* C4H8N4 (P2_1/c, monoclinic): ML-r²SCAN+rVV10 mh* 4.2 m_e
* TlMgAsCl6 (P312, trigonal): ML-r²SCAN+rVV10 mh* 1.32 m_e
* RbBe4As2P5 (R-3m, rhombohedral): ML-r²SCAN+rVV10 mh* 0.47 m_e
* AgGaOS (P21/m): ML-r2SCAN mh* 0.93 m_e
* Ba2HgF6 (I4/mmm, tetragonal): ML-r²SCAN+U mh* 3.2 m_e
* ScSnB3S6 (P2_1, monoclinic): ML-r2SCAN mh* 1.41 m_e
* Ti2N2BrF (P4mm, tetragonal): ML-r²SCAN+rVV10 mh* 0.51 m_e
* Si16BP2C14S2N3 (I-42m, tetragonal): ML-r2SCAN mh* 0.75 m_e
* Na2TeO4 (C2/c): ML-r²SCAN+rVV10, averaged at 300 K average hole effective mass 8.3 m_e
* Sc2Ni2O5 (P4/mmm, tetragonal): ML-r²SCAN+U mh* 1.59 m_e
* lithium nitrate (LiNO3) (P4_332, cubic): ML-r²SCAN+rVV10 mh* 11.4 m_e
* Sc2WO6 (C2/c, monoclinic): ML-r2SCAN mh* 2.51 m_e
* CsHgRhF6 (P312, trigonal): ML-r²SCAN+rVV10 mh* 28.3 m_e
* Sr2H3F (Pmc2_1, orthorhombic): ML-r2SCAN mh* 1.92 m_e
* SiO(SO3) (P3m1): ML-r²SCAN+rVV10 mh* 3.17 m_e
* NaAsSc2O6 (R-3, rhombohedral): ML-r2SCAN mh* 3.7 m_e